Q: What does an ML model of a dielectric-dependent hybrid with spin–orbit coupling give for LaGa0.75Sc0.25O3/NaTaO3 on SrTiO3(001) (remark: this method failed a lab check)?
A: The hole barrier from the first layer into the second is 0.23 eV.

Q: What does an ML model of a dielectric-dependent hybrid with spin–orbit coupling give for KTa0.75Sb0.25O3/La0.5Y0.5GaO3 on K0.5Ag0.5TaO3(001) (remark: this method failed a lab check)?
A: The hole barrier from the first layer into the second is -0.25 eV.

Q: What does an ML model of a dielectric-dependent hybrid with spin–orbit coupling give for the Sr0.5Pb0.5HfO3/KNbO3 interface, pseudomorphic on Ba0.5Pb0.5Zr0.25Sn0.75O3(001) (remark: this method failed a lab check)?
A: The hole barrier from the first layer into the second is 0.47 eV.

Q: What does an ML model of a dielectric-dependent hybrid with spin–orbit coupling give for the K0.5Ag0.5TaO3/SrSnO3 interface, pseudomorphic on CaHfO3(001) (remark: this method failed a lab check)?
A: The hole barrier from the first layer into the second is 0.85 eV.

Task: estimate the ML model of a dielectric-dependent hybrid with spin–orbit coupling result for the AgSbO3/LaAlO3 interface, pseudomorphic on AgSbO3(001) (remark: this method failed a lab check).
Answer: hole barrier from the first layer into the second 0.56 eV

Q: What does an ML model of a dielectric-dependent hybrid with spin–orbit coupling give for the β-Al1.25In0.5Ga0.25O3/β-Al1.25In0.25Ga0.5O3 interface, pseudomorphic on β-In0.25Ga1.75O3(001) (remark: this method failed a lab check)?
A: The hole barrier from the first layer into the second is 0.05 eV.

Task: estimate the ML model of a dielectric-dependent hybrid with spin–orbit coupling result for the KTaO3/CaSn0.75Ge0.25O3 interface, pseudomorphic on LaAlO3(001) (remark: this method failed a lab check).
Answer: hole barrier from the first layer into the second 0.35 eV

Task: estimate the ML model of a dielectric-dependent hybrid with spin–orbit coupling result for the AgNbO3/PbSnO3 interface, pseudomorphic on SrHfO3(001) (remark: this method failed a lab check).
Answer: hole barrier from the first layer into the second 0.28 eV

Task: estimate the ML model of a dielectric-dependent hybrid with spin–orbit coupling result for the PbSnO3/Ca0.5Pb0.5HfO3 interface, pseudomorphic on BaHf0.5Sn0.5O3(001) (remark: this method failed a lab check).
Answer: hole barrier from the first layer into the second -0.42 eV

Task: estimate the ML model of a dielectric-dependent hybrid with spin–orbit coupling result for BaTiO3/LaScO3 on Ba0.5Sr0.5TiO3(001) (remark: this method failed a lab check).
Answer: hole barrier from the first layer into the second 0.24 eV

Q: What does an ML model of a dielectric-dependent hybrid with spin–orbit coupling give for the BiAlO3/KTaO3 interface, pseudomorphic on SrTiO3(001) (remark: this method failed a lab check)?
A: The hole barrier from the first layer into the second is 0.77 eV.

Task: estimate the ML model of a dielectric-dependent hybrid with spin–orbit coupling result for SrHf0.25Ge0.75O3/CaSnO3 on KSbO3(001) (remark: this method failed a lab check).
Answer: hole barrier from the first layer into the second 0.80 eV

Q: What does an ML model of a dielectric-dependent hybrid with spin–orbit coupling give for the YScO3/NaTaO3 interface, pseudomorphic on BaSn0.5Ti0.5O3(001) (remark: this method failed a lab check)?
A: The hole barrier from the first layer into the second is 0.04 eV.

Task: estimate the ML model of a dielectric-dependent hybrid with spin–orbit coupling result for the BaSnO3/Ca0.5Pb0.5ZrO3 interface, pseudomorphic on BaSnO3(001) (remark: this method failed a lab check).
Answer: hole barrier from the first layer into the second -1.41 eV

Task: estimate the ML model of a dielectric-dependent hybrid with spin–orbit coupling result for the KNbO3/Y0.5Bi0.5GaO3 interface, pseudomorphic on BiScO3(001) (remark: this method failed a lab check).
Answer: hole barrier from the first layer into the second -0.58 eV

Q: What does an ML model of a dielectric-dependent hybrid with spin–orbit coupling give for the β-Al0.75In0.5Ga0.75O3/β-Al1.5In0.5O3 interface, pseudomorphic on β-Al0.5Ga1.5O3(010) (remark: this method failed a lab check)?
A: The hole barrier from the first layer into the second is 0.30 eV.

Task: estimate the ML model of a dielectric-dependent hybrid with spin–orbit coupling result for the Ca0.5Pb0.5HfO3/Ca0.5Pb0.5SnO3 interface, pseudomorphic on CaTi0.75Ge0.25O3(001) (remark: this method failed a lab check).
Answer: hole barrier from the first layer into the second 0.37 eV

Q: What does an ML model of a dielectric-dependent hybrid with spin–orbit coupling give for the β-In0.25Ga1.75O3/β-Al1.5In0.5O3 interface, pseudomorphic on β-Al0.75Ga1.25O3(010) (remark: this method failed a lab check)?
A: The hole barrier from the first layer into the second is 0.21 eV.

Task: estimate the ML model of a dielectric-dependent hybrid with spin–orbit coupling result for LaGaO3/K0.5Na0.5NbO3 on LaGa0.75Sc0.25O3(001) (remark: this method failed a lab check).
Answer: hole barrier from the first layer into the second -0.12 eV

Q: What does an ML model of a dielectric-dependent hybrid with spin–orbit coupling give for the Ba0.5Pb0.5HfO3/KNbO3 interface, pseudomorphic on CaSn0.25Ti0.75O3(001) (remark: this method failed a lab check)?
A: The hole barrier from the first layer into the second is 0.87 eV.

Task: estimate the ML model of a dielectric-dependent hybrid with spin–orbit coupling result for the PbZr0.25Ti0.75O3/K0.5Ag0.5Nb0.75Sb0.25O3 interface, pseudomorphic on K0.5Ag0.5Nb0.75Sb0.25O3(001) (remark: this method failed a lab check).
Answer: hole barrier from the first layer into the second 0.85 eV

Q: What does an ML model of a dielectric-dependent hybrid with spin–orbit coupling give for Ba0.5Sr0.5HfO3/LaAl0.25Sc0.75O3 on KTaO3(001) (remark: this method failed a lab check)?
A: The hole barrier from the first layer into the second is -0.51 eV.

Task: estimate the ML model of a dielectric-dependent hybrid with spin–orbit coupling result for the AgTaO3/AgNbO3 interface, pseudomorphic on NaNbO3(001) (remark: this method failed a lab check).
Answer: hole barrier from the first layer into the second -0.28 eV

Task: estimate the ML model of a dielectric-dependent hybrid with spin–orbit coupling result for the KTa0.75Nb0.25O3/Ba0.5Ca0.5SnO3 interface, pseudomorphic on La0.5Y0.5AlO3(001) (remark: this method failed a lab check).
Answer: hole barrier from the first layer into the second 0.40 eV